Estimated by a model fitted to DFT

| formula | space group | system | functional | E_bind for Kᵢ• + Oᵢ′′ → (Kᵢ–Oᵢ)′ (energy cost of separating the pair) [eV] |
|---|---|---|---|---|
| cubic Y2O3 | Ia-3 | interstitial K next to interstitial O | estimated HSE06 | 0.8 |